Estimated by a model fitted to DFT

beta-gallium oxide (space group C2/m, monoclinic), Y_Ga–Ti_Ga / ML-predicted HSE06 (remark: shallow levels aren't counted) / trap level Et − Ev (+/0) 3.62 eV
alpha-alumina, Co_i–V_Al / surrogate HSE06 (remark: shallow levels aren't counted) / trap level Et − Ev (0/-) 1.97 eV
HfO2 (hafnium oxide) (space group Pca21, orthorhombic), Ni_Hf–C_O / surrogate HSE06 (remark: shallow levels aren't counted) / trap level Et − Ev (-/2-) 3.79 eV
wurtzite aluminum nitride, Na_Al–Fe_Al / ML-estimated HSE06 (remark: shallow levels aren't counted) / trap level Et − Ev (2-/3-) 4.61 eV
wurtzite gallium nitride (space group P63mc, hexagonal), Cr_i–Sc_Ga / ML-predicted HSE06 (remark: shallow levels aren't counted) / trap level Et − Ev (3+/2+) 0.56 eV
4H-silicon carbide, N_C–Ga_C / ML-HSE06 (remark: shallow levels aren't counted) / trap level Et − Ev (+/0) 0.79 eV
monoclinic zirconia (space group P21/c, monoclinic), Ta_Zr–Cd_Zr / ML-estimated HSE06 (remark: shallow levels aren't counted) / trap level Et − Ev (2+/+) 0.28 eV
hexagonal lanthanum oxide, Hf_La–B_La / ML-predicted HSE06 (remark: shallow levels aren't counted) / trap level Et − Ev (2-/3-) 4.94 eV
BN (space group F-43m), Sr on B's site next to Y on B's site / ML-predicted HSE06 (remark: shallow levels aren't counted) / trap level Et − Ev (2+/+) 0.15 eV
low quartz (silica), F_i–Ca_Si / estimated HSE06 (remark: shallow levels aren't counted) / trap level Et − Ev (+/0) 1.43 eV
rhombohedral LaAlO3 (space group R-3c), C on La's site next to interstitial Cr / ML-estimated HSE06 (remark: shallow levels aren't counted) / trap level Et − Ev (-/2-) 3.97 eV